Machine-learning estimates, not calculations

According to ML-estimated HSE, Se on O's site next to Sr on Hf's site in monoclinic HfO2 (space group P21/c) has a binding energy of the complex for Fermi level in the middle of the gap (isolated defects minus complex) of 0.48 eV.